Task: estimate the ML-r2SCAN result for the (111) SnEu surface [Cmcm].
Answer: work function 3.58 eV

Task: estimate the ML-r2SCAN+rVV10 with HSE06 band edges result for monolayer BiOBr on an Ir(111) electrode (remark: this method failed a lab check).
Answer: electron barrier 0.02 eV

Q: What does ML-r2SCAN+rVV10 give for amorphous Sb62Li22Ga8Zr8 oxide (remark: a learned potential made the glass)?
A: The formation energy is -1.87 eV/atom.

Task: estimate the ML-r2SCAN result for Sn₂Y [Cmmm].
Answer: predicted band gap 0.00 eV

Task: estimate the ML-r2SCAN+rVV10 result for a-Te₁₇.₅Al₉.₄Si₈O₆₅.₁ (remark: a learned potential made the glass).
Answer: Young's modulus 56 GPa

Q: What does ML-r2SCAN with HSE06 band edges give for a PtGa₂ contact on 4H-SiC(0001̄) (remark: this method failed a lab check)?
A: The electron barrier is 1.40 eV.

Q: What does ML-r2SCAN give for the (116) TiSi₂O₆ surface [P4₃2₁2]?
A: The surface energy is 1.43 J/m2.

Task: estimate the ML-r2SCAN+rVV10 result for cubic PbTiO₃(110) with a tetragonal BaSrTi₂O₆(110) [perovskite (100)] overlayer (remark: this method failed a lab check).
Answer: work of separation 1.86 J/m²

Q: What does ML-r2SCAN+U and HSE06 give for ZnCaGeO₄ [I4₁/a]?
A: The electronic permittivity is 3.28.

Q: What does ML-r2SCAN give for Rh₃LiO₆ [Cm]?
A: The plasma frequency is 1.16 eV.

Q: What does ML-HSE06 give for Ti₂YKSi₂O₁₀ [C2]?
A: The electronic permittivity is 3.53.

Task: estimate the ML-HSE06 with spin–orbit coupling result for the CdMgS (Cd content 18.75%)/GaAs heterojunction, (001) orientation, at the in-plane lattice constant of GaAs (remark: this method failed a lab check).
Answer: electron barrier from the first layer into the second -0.26 eV

Task: estimate the ML-HSE06 with spin–orbit coupling result for AlAs/In0.4375Ga0.5625As0.3125P0.6875 on ZnSe(001) (remark: this method failed a lab check).
Answer: electron barrier from the first layer into the second -0.08 eV

Q: What does ML-r2SCAN give for MgCu₅Ge₂O₈ [C2/m]?
A: The static dielectric constant is 10.1.

Q: What does an ML model of a dielectric-dependent hybrid with spin–orbit coupling give for the LaGa₀.₇₅Sc₀.₂₅O₃/KNbO₃ heterojunction, (001) orientation, at the in-plane lattice constant of KTaO₃ (remark: this method failed a lab check)?
A: The hole barrier from the first layer into the second is -0.11 eV.

Task: estimate the ML-r2SCAN result for Cd₇Ge₇Sb₃Te₆As₁₅ [P1] (temperature: 300 K).
Answer: isotopically pure lattice thermal conductivity 2.86 W/(m K)

Task: estimate the ML-r2SCAN result for Si solute in Co at 650 K.
Answer: free energy of segregation to grain boundaries -0.28 eV

Task: estimate the ML-r2SCAN result for RhBiTe₂ [P3̄m1].
Answer: bulk modulus 62 GPa

Q: What does ML-r2SCAN give for Al₂Li₃Ge₃ [P6₃/mcm]?
A: The predicted band gap is 0.00 eV.

Task: estimate the ML-r2SCAN result for Bi solute in Rh at 800 K.
Answer: free energy of segregation to grain boundaries -0.91 eV

Task: estimate the ML-r2SCAN with HSE06 band edges result for a bismuth dopant on a fluorine site in barium fluosilicate [R3̄m] (remark: further charges may be stable).
Answer: transition level above valence band (+1/0) 4.41 eV

Task: estimate the ML-r2SCAN result for VHgTeO₆ [C2/c].
Answer: formation energy -1.44 eV/atom

Q: What does ML-r2SCAN+rVV10 with HSE06 band edges give for Br on Se's site in SnSe2 [P-3m1] (in the growth that favours it most) (remark: further charges may be stable)?
A: The formation energy with Fermi level in mid gap is -0.02 eV.

Q: What does ML-r2SCAN give for Ca₄Ti₁₀Ag₃Sb₅Pt₃ [C2/m]?
A: The shear modulus is 42.0 GPa.